Estimated by a model fitted to DFT

Compound  Space group  Case  Theory  Result
wurtzite AlN  -  Zn substituting for Al immediately neighbouring Be at an interstitial site  ML-estimated HSE06  neutral-state association energy 3.37 eV
C-type Y2O3  -  Zr on Y's site next to interstitial Be  surrogate HSE06  complex binding energy, Zr_Y(0) + Be_i(0) → Zr_Y–Be_i(0) 0.38 eV
C  Fd-3m  Bi on C's site next to N on C's site  ML-predicted HSE06  pair binding energy at total charge -1 2.61 eV
romarchite (SnO)  -  complex of the Sn monovacancy and an extra Cu atom between lattice sites at nearest-neighbour separation  ML-estimated HSE06  pair binding energy (v_Sn(-2) + Cu_i(+1) → v_Sn–Cu_i(-1)) 1.61 eV